Estimated by a model fitted to DFT

At the estimated HSE06 level, Ta at a site normally held by Si immediately neighbouring the V_N defect in β-Si3N4 shows a binding energy (positive if they attract) (between neutral defects) of 3.96 eV.
According to ML-HSE06, the In_Zn substitutional defect and the Ni_i defect on neighbouring sites in zincite (ZnO) has a complex binding energy with E_F at mid-gap of -0.59 eV.
At the estimated HSE06 level, an interstitial Cl atom with W occupying one Si site as its nearest neighbour in 3C-SiC (F-43m) shows a binding energy of the +1 complex of 1.08 eV.
At the surrogate HSE06 level, Li at an interstitial site adjacent to one N atom in place of a host O atom in sinoite (Si2N2O) shows a binding energy (positive if they attract) (N_O(0) + Li_i(+1) → N_O–Li_i(+1)) of 0.15 eV.
According to estimated HSE06, a complex of a C_i interstitial and a Li atom at an interstitial site in monoclinic HfO2 has a fixed-charge binding energy (q = +5) of -0.58 eV.
At the estimated HSE06 level, Fe on Ga's site next to interstitial Cu in β-Ga2O3 (remark: shallow levels aren't counted) shows a +1/0 thermodynamic level (from VBM) of 3.15 eV.
At the ML-predicted HSE06 level, an empty O lattice site in the first coordination shell of Si occupying one Ga site in InGaZnO4 (P2/m) (an ordered alloy) (remark: shallow levels aren't counted) shows a ε(+3/+1) referenced to the valence band edge of 2.45 eV.
According to ML-estimated HSE06, substitutional Ti on the Ca site immediately neighbouring the Be-on-Ca substitution in fluorite CaF2 has an energy lowering upon pairing, Be_Ca(-2) + Ti_Ca(0) → Be_Ca–Ti_Ca(-2) of 0.95 eV.
At the ML-HSE06 level, the nearest-neighbour configuration of substitutional Y on the Ga site and the F-on-N substitution in alpha-GaN shows a binding energy (positive if they attract) (F_N(0) + Y_Ga(0) → F_N–Y_Ga(0)) of 0.8 eV.
According to ML-predicted HSE06, a single C atom replacing Cd directly beside an empty Te lattice site in zinc-blende CdTe has a binding energy (positive if they attract) (C_Cd(0) + v_Te(+2) → C_Cd–v_Te(+2)) of 0.73 eV.
According to surrogate HSE06, the I_C-C_i pair in C (Fd-3m) (remark: shallow levels aren't counted) has a transition level for +3/+2 relative to the VBM of 0.05 eV.
At the ML-HSE06 level, the +1 state of Au_i in BN (F-43m) (zinc-blende) shows a migration energy of 1.27 eV.
According to surrogate HSE06, Ti migration by the interstitial mechanism in ZrO2 (P42/nmc) (tetragonal, charge +2) has a migration barrier of 1.91 eV.
At the ML-estimated HSE06 level, F on O's site next to interstitial Li in α-Al2O3 (remark: shallow levels aren't counted) shows a 0/-2 level relative to the VBM of 7.77 eV.
According to ML-predicted r2SCAN, Mn interstitial in charge state +3 in Si (diamond-cubic) has an energy barrier for diffusion (excluding formation) of 0.87 eV.
According to ML-HSE06, Te on O's site next to interstitial C in alpha-quartz SiO2 (P3221) has a binding energy at E_F = the conduction band's bottom of 1.27 eV.